Output of a DFT surrogate for possibly hypothetical materials

With ML-PBEsol, we obtain for the (11-22) surface of Ti2O [P312] a specific surface energy of 2.16 J/m2. With ML-r2SCAN, we obtain for the (130) face of orthorhombic Co2GdGeN [No. 63] a specific surface energy of 1.45 J/m2. Calculations on the (130) surface of Ta11CoGe24 [C2] with ML-r2SCAN yield a specific surface energy of 1.44 J/m2. With ML-r2SCAN, we obtain for the (11-1) face of monoclinic gadolinium tungstate [No. 15] a specific surface energy of 0.63 J/m2. With ML-r2SCAN, we obtain for the (121) face of orthorhombic BaLiGe2 [No. 62] a specific surface energy of 0.60 J/m2. Calculations on the (310) face of orthorhombic Ca2GeP2 [No. 36] with ML-r2SCAN yield a specific surface energy of 0.70 J/m2. With ML-r2SCAN, we obtain for the (001) face of monoclinic Nb2Tb2C3 [No. 12] a specific surface energy of 1.76 J/m2. Calculations on the (112) surface of Cu3GeS4 [I-42m] with ML-r2SCAN yield a specific surface energy of 0.59 J/m2.